None of the values below was calculated or measured; each is a machine-learned estimate of what the named method would yield. Some random noise has been added.

The ML-estimated HSE06 value of the interstitial detachment energy (cost of moving the added interstitial far from the cluster, all species neutral) for a single vanadium interstitial added to a vacant site bordered by one Te in substitutional positions in Ge is 2.7 eV.
For the relaxed work of separation (cost per unit area of detaching the film, with the impurity on the more favourable face) of the interface between Ba(110) and Zr-ended aluminium diboride-type ZrB2(0001) containing an amount of F equivalent to 1.67 ML (remark: this method has passed no lab check, and failed one on pairs that react), ML-estimated r2SCAN+rVV10 yields 1.19 J/m².
Method: ML-estimated HSE06; property: interstitial detachment energy (cost of moving the added interstitial far from the cluster, all species neutral); structure: Si (Fd-3m) containing one Li atom in an interstitial position attached to a complex of one vacancy and two S on adjoining lattice sites; value: about 1.9 eV.
[ML-estimated HSE06] The neutral-pair binding energy (positive when the pair is more stable than its separate neutral parts) for a single Li atom replacing Ge next to the Pt-on-Ge substitution in SiGe, ordered as zinc blende (the real alloy is random) is 0.7 eV.
ML-estimated r2SCAN predicts the work of adhesion (energy per area to part the interface into relaxed surfaces, leaving the impurity where the energy is lower) for the Ag(001)/SnO2(101) (rutile structure) boundary decorated with F at a dose of 4.9e14 cm^-2 (remark: not checked against measurements) to be 1.41 J/m².
Applied to a substitutional vanadium atom directly beside a substitutional B atom in Ge (Fd-3m), ML-estimated HSE06 gives the pair binding strength (energy by which the neutral pair lies below its separate neutral constituents) as 0.91 eV.
Question: For the Ag(001)/PtCoO2(01-12) (delafossite structure) interface after the addition of 3.5e14 C atoms per square centimetre (remark: this method has passed no lab check, and failed one on pairs that react), what is the work of separation in ML-estimated r2SCAN+rVV10? Answer: 1.82 J/m².
For one Fe atom in an interstitial position at an interface site in the K (bcc)/Si(111) stack (remark: an idealized interface), we find the ML-estimated r2SCAN segregation energy (negative when the best interface site is more stable than a site inside the semiconductor) to be -0.9 eV.
According to ML-estimated r2SCAN+rVV10, the film-substrate work of separation (including relaxation, with the impurity remaining on the surface where it is more stable) for the Li(110)/N-ended ε-Fe2N-type Ta2N(-12-11) junction incorporating 3.9 atoms of Cl per square nanometre (remark: this method has passed no lab check, and failed one on pairs that react) equals about 1.9 J/m2.
